{"formula": "Pt₃Zr", "sg": "Pmmn", "xc": "ML-r2SCAN", "mean phonon frequency [cm-1]": 128}
{"formula": "Ca2TePo", "sg": "I-42d", "xc": "ML-r2SCAN", "mean phonon frequency [cm-1]": 114}
{"formula": "BiLuO₃S₃Te", "sg": "P2₁/c", "xc": "ML-r2SCAN", "mean phonon frequency [cm-1]": 252}
{"formula": "Ca₅OSe₄", "sg": "I4", "xc": "ML-r2SCAN+rVV10", "mean phonon frequency [cm-1]": 173}
{"formula": "Al₇Co₂N₈Si₁₄", "sg": "I4̄m2", "xc": "ML-r2SCAN", "mean phonon frequency [cm-1]": 412}
{"formula": "hingganite-(Y) (BeHO₅SiY)", "xc": "ML-r2SCAN", "mean phonon frequency [cm-1]": 632}
{"formula": "Ba₃P₄Sn₂", "sg": "C2/c", "xc": "ML-r2SCAN+rVV10", "mean phonon frequency [cm-1]": 154}
{"formula": "CaSn2F6", "sg": "P-1", "xc": "ML-r2SCAN+U+rVV10", "mean phonon frequency [cm-1]": 223}
{"formula": "AlAsO₆Zn₂", "sg": "C2/c", "xc": "ML-r2SCAN", "mean phonon frequency [cm-1]": 417}
{"formula": "Ba₃O₉PtV₂", "sg": "C2", "xc": "ML-r2SCAN+U", "mean phonon frequency [cm-1]": 320}
{"formula": "AgGaI₆Mg", "sg": "C2/c", "xc": "ML-r2SCAN", "mean phonon frequency [cm-1]": 94}
{"formula": "NS₃", "sg": "Pm3̄m", "xc": "ML-r2SCAN", "mean phonon frequency [cm-1]": 283}
{"formula": "K2Sr3I8", "sg": "C2/m", "xc": "ML-r2SCAN+rVV10", "mean phonon frequency [cm-1]": 77}
{"formula": "Rb2LiVCl6", "sg": "C2/m", "xc": "ML-r2SCAN+U", "mean phonon frequency [cm-1]": 148}
{"formula": "Cs₂HfO₃", "sg": "Cmcm", "xc": "ML-r2SCAN", "mean phonon frequency [cm-1]": 234}
{"formula": "HfTi5O6", "sg": "P-62m", "xc": "ML-r2SCAN+rVV10", "mean phonon frequency [cm-1]": 367}
{"formula": "BaGeO₂", "sg": "Pmc2₁", "xc": "ML-r2SCAN+rVV10", "mean phonon frequency [cm-1]": 252}
{"formula": "MgBiCo", "sg": "P4/nmm", "xc": "ML-r2SCAN", "mean phonon frequency [cm-1]": 151}
{"formula": "O₈RuSe₂", "sg": "R3", "xc": "ML-r2SCAN", "mean phonon frequency [cm-1]": 406}
{"formula": "Th2Pd2Pt", "sg": "P4/mbm", "xc": "ML-r2SCAN", "mean phonon frequency [cm-1]": 89}
{"formula": "Cl₄InLi", "sg": "Fddd", "xc": "ML-r2SCAN", "mean phonon frequency [cm-1]": 171}
{"formula": "BrCrO₄U", "sg": "Cmcm", "xc": "ML-r2SCAN+U", "mean phonon frequency [cm-1]": 328}
{"formula": "AlFO₃S", "sg": "P2₁/c", "xc": "ML-r2SCAN", "mean phonon frequency [cm-1]": 476}
{"formula": "CMnO₄Sr", "sg": "Pnma", "xc": "ML-r2SCAN+U", "mean phonon frequency [cm-1]": 460}